# Surrogate-model predictions for known or invented materials

ML-r2SCAN meta-GGA predicts that Ca₂NCl (R3̄m) has an electron effective mass of 0.60 electron masses.
ML-r2SCAN meta-GGA predicts that PdAgF₅ (P1̄) has an electron effective mass of 1.92 electron masses.
ML-r2SCAN meta-GGA predicts that NiSO₄ (Pmn2₁) has an electron effective mass of 17.8 electron masses.
ML-r²SCAN+rVV10 predicts that C₁₂H₃₀O₂₄La₂ (P1̄) has an electron effective mass of 8.5 electron masses.
ML-r²SCAN+U gives AgPdNbO₄ (Imma) an electron effective mass of 0.95 electron masses.
ML-r²SCAN+rVV10 gives Pb₂CaO₂Cl₂ (C2/m) an electron effective mass of 0.54 electron masses.
ML-r²SCAN+U gives MnNbO₂(PO₄) (Pbcn) an electron effective mass of 3.5 electron masses.
ML-r²SCAN+rVV10 predicts that C₆H₅Br₂NaO₄S (P2₁/c) has an electron effective mass of 5.0 electron masses.
ML-r²SCAN+rVV10 predicts that Rb₂PuBr₆ (P1̄) has an electron effective mass of 14.5 electron masses.
ML-r²SCAN+rVV10 predicts that Cs₃AuCl₂ (Immm) has an electron effective mass of 0.77 electron masses.
ML-r²SCAN+rVV10 gives SrHF₃ (P6̄m2) an electron effective mass of 0.57 electron masses.
ML-r²SCAN+rVV10 predicts that C₁₃H₁₅FO₂ (P1̄) has an electron effective mass of 7.2 electron masses.
ML-r²SCAN+rVV10 gives Mg₈Al₇Cu₇Sb₂Te₂₅ (Cm) an electron effective mass of 0.63 electron masses.
ML-r²SCAN+rVV10 predicts that CdCu₂O₃ (Cc) has an electron effective mass of 0.95 electron masses.
ML-r²SCAN+U gives MnVGeO₅ (Pc) an electron effective mass of 4.5 electron masses.
ML-r²SCAN+U predicts that Sr₃Co₂SeO₉ (C2/m) has an electron effective mass of 1.16 electron masses.